A fitted model's guesses (not first-principles results)

Calculations on a Mg-for-As substitution in Al<sub>4</sub>As<sub>2</sub>GeSe (space group No. 9) with ML-r2SCAN with HSE06 band edges (remark: further charges may be stable) yield an ε(0/−) − E<sub>v</sub> of 1.02 eV.
Calculations on a Nb-for-Ti substitution in O<sub>2</sub>Ti (space group No. 60) with ML-r2SCAN with HSE06 band edges (remark: further charges may be stable) yield an ε(0/−) − E<sub>v</sub> of 4.01 eV.
With ML-HSE06, we obtain for V on Cu's site in CuVO4 (space group P2/c) (remark: further charges may be stable) an ε(0/−) − E<sub>v</sub> of 1.54 eV.
Calculations on P vacancy in KZn4P3 (space group P4/mmm) with ML-r2SCAN with HSE06 band edges (remark: further charges may be stable) yield an ε(0/−) − E<sub>v</sub> of 0.93 eV.
Calculations on a N-for-O substitution in DyErHoO<sub>6</sub>Y (space group No. 73) with ML-HSE06 (remark: further charges may be stable; 4f levels left out) yield an ε(0/−) − E<sub>v</sub> of 2.40 eV.
With ML-r2SCAN with HSE06 band edges, we obtain for a S antisite on the K site in GeHgK<sub>2</sub>S<sub>4</sub> (space group No. 121) (remark: further charges may be stable) an ε(0/−) − E<sub>v</sub> of 1.28 eV.
Calculations on a Ta-for-W substitution in As<sub>2</sub>S<sub>11</sub>W<sub>2</sub> (space group No. 62) with ML-r2SCAN with HSE06 band edges (remark: further charges may be stable) yield an ε(0/−) − E<sub>v</sub> of 0.81 eV.
With ML-HSE06, we obtain for C on O's site in Ca2Pt3O8 (space group R-3m) (remark: further charges may be stable) an ε(0/−) − E<sub>v</sub> of 1.68 eV.
With ML-DD-RSH-CAM, we obtain for Nb on Mo's site in Mg3MoN4 (space group Pmn21) (remark: further charges may be stable) an ε(0/−) − E<sub>v</sub> of 1.17 eV.
Calculations on a vacant Ag site in AgBHg<sub>2</sub>Te<sub>4</sub> (space group No. 121) with ML-r2SCAN+rVV10 with HSE06 band edges (remark: further charges may be stable) yield an ε(0/−) − E<sub>v</sub> of 0.01 eV.
Calculations on a Rh-for-As substitution in As<sub>2</sub>Se<sub>3</sub> (space group No. 14) with ML-r2SCAN+rVV10 with HSE06 band edges (remark: further charges may be stable) yield an ε(0/−) − E<sub>v</sub> of 1.26 eV.
Calculations on an Al-for-Ge substitution in α-GeMg<sub>2</sub>O<sub>4</sub> with ML-r2SCAN with HSE06 band edges (remark: further charges may be stable) yield an ε(0/−) − E<sub>v</sub> of 2.00 eV.
With ML-DD-RSH-CAM, we obtain for a P self-interstitial in BP (space group No. 216) (remark: further charges may be stable) an ε(0/−) − E<sub>v</sub> of 1.32 eV.
Calculations on a Mo-for-Nb substitution in double perovskite Ba<sub>2</sub>InNbO<sub>6</sub> with ML-r2SCAN with HSE06 band edges (remark: further charges may be stable) yield an ε(0/−) − E<sub>v</sub> of 4.11 eV.
Calculations on a S-for-F substitution in B<sub>4</sub>CF<sub>8</sub> (space group No. 82) with ML-HSE06 (remark: further charges may be stable) yield an ε(0/−) − E<sub>v</sub> of 4.85 eV.
Calculations on a Mg-for-Al substitution in AlBaFSe<sub>4</sub>Sr<sub>2</sub> (space group No. 140) with ML-r2SCAN with HSE06 band edges (remark: further charges may be stable) yield an ε(0/−) − E<sub>v</sub> of 0.57 eV.
With ML-r2SCAN with HSE06 band edges, we obtain for Ge on P's site in BeSiAsP (space group I212121) (remark: further charges may be stable) an ε(0/−) − E<sub>v</sub> of 0.53 eV.
With ML-DD-RSH-CAM, we obtain for a Ti-for-Sr substitution in AsNO<sub>3</sub>Sr<sub>2</sub> (space group No. 62) (remark: further charges may be stable) an ε(0/−) − E<sub>v</sub> of 4.89 eV.
With ML-DD-RSH-CAM, we obtain for O vacancy in LiFeO2 (space group C2/c) (remark: further charges may be stable) an ε(0/−) − E<sub>v</sub> of 4.01 eV.
With ML-HSE06, we obtain for Li on Be's site in BeGa4Sb4Te (space group R3m) (remark: further charges may be stable) an ε(0/−) − E<sub>v</sub> of 0.01 eV.
With ML-DD-RSH-CAM, we obtain for a Be-for-B substitution in B<sub>3</sub>O<sub>13</sub>SrV<sub>3</sub> (space group No. 60) (remark: further charges may be stable) an ε(0/−) − E<sub>v</sub> of 2.34 eV.
Calculations on a Sb-for-Sr substitution in ordered Ba<sub>0.5</sub>Sr<sub>0.5</sub>AgTeF (space group No. 99) with ML-r2SCAN with HSE06 band edges (remark: further charges may be stable) yield an ε(0/−) − E<sub>v</sub> of 1.17 eV.
Calculations on a vacant Zn site in As<sub>2</sub>CaGaSi<sub>5</sub>Zn (space group No. 164) with ML-r2SCAN with HSE06 band edges (remark: further charges may be stable) yield an ε(0/−) − E<sub>v</sub> of 0.04 eV.
Calculations on a Te-for-Se substitution in Cr<sub>4</sub>InNiSe<sub>8</sub> (space group No. 216) with ML-HSE06 (remark: further charges may be stable) yield an ε(0/−) − E<sub>v</sub> of 1.19 eV.
With ML-r2SCAN with HSE06 band edges, we obtain for a Fe-for-Ga substitution in CdCuGaS<sub>3</sub> (space group No. 8) (remark: further charges may be stable) an ε(0/−) − E<sub>v</sub> of 0.80 eV.
Calculations on an Au-for-Zn substitution in PoSe<sub>3</sub>Te<sub>2</sub>Zn<sub>6</sub> (space group No. 122) with ML-DD-RSH-CAM (remark: further charges may be stable) yield an ε(0/−) − E<sub>v</sub> of 0.73 eV.
Calculations on a vacant O site in F<sub>6</sub>O<sub>2</sub>SbV (space group No. 2) with ML-DD-RSH-CAM (remark: further charges may be stable) yield an ε(0/−) − E<sub>v</sub> of 6.63 eV.
Calculations on N vacancy in LaMg2NbN4 (space group Pmn21) with ML-HSE06 (remark: further charges may be stable) yield an ε(0/−) − E<sub>v</sub> of 3.27 eV.
With ML-r2SCAN+rVV10 with HSE06 band edges, we obtain for Ru on Mg's site in Ba2MgBi2 (space group Cmc21) (remark: further charges may be stable) an ε(0/−) − E<sub>v</sub> of 0.58 eV.
With ML-r2SCAN with HSE06 band edges, we obtain for Mg on In's site in Y3InO6 (space group R-3) (remark: further charges may be stable) an ε(0/−) − E<sub>v</sub> of 1.05 eV.
Calculations on Ca vacancy in CaSi2O5 (space group C2/c) with ML-r2SCAN with HSE06 band edges (remark: further charges may be stable) yield an ε(0/−) − E<sub>v</sub> of 1.15 eV.
With ML-DD-RSH-CAM, we obtain for V on S's site in V2SO8 (space group Cm) (remark: further charges may be stable) an ε(0/−) − E<sub>v</sub> of 2.38 eV.